Output of a DFT surrogate for real and hypothetical materials (not simulated directly).

Crystal  Theory  Remark  W_sep [J/m^2]
Pm-3m TbZn(110) on F-43m ZnS(110), fit 2  ML-r²SCAN+rVV10  this method failed a lab check  1.83
NiCl2(0001) grown on SiO2(001) [I-42d]  ML-r²SCAN+rVV10  this method failed a lab check  0.33
Mo(110) grown on Nb5B6(010)  ML-r²SCAN+rVV10  this method failed a lab check  5.19
TiSi(110) grown on Na2Se(111)  ML-r²SCAN+rVV10  this method failed a lab check  0.59